Estimates for ideal, clean interfaces

Compound  Theory  Remark  Work of separation [J/m²]
Imma Zn2SnO4(010) [spinel (110)] on Fm-3m SnF3(110)  ML-r2SCAN+rVV10  -  1.68
cubic HoTl(111)/tetragonal MgF2(101)  ML-r2SCAN+rVV10  this method failed a lab check: work of separation  0.99